## Mn$_4$AlZn$_{36}$In$_3$Fe$_3$ in P4mm
ML-r²SCAN results
hyperbolic window width: 0.00 eV

## Yb$_3$BiO in P-42m
ML-r²SCAN results
mean interband ε″ (800–2500 nm): 15